Q: What does ML-r²SCAN+rVV10 and r²SCAN give for triclinic Fe₃InMg₄S₁₀ [P1̄, no. 2]?
A: The average ħω_LO is 36.7 meV.

Q: What does ML-DFT-HSE06 give for Cu on the As site in orthorhombic HfAs₂O₇ [P2₁2₁2₁, no. 19] (remark: further charges may be stable)?
A: The (+/0) donor level below the conduction band is 4.63 eV.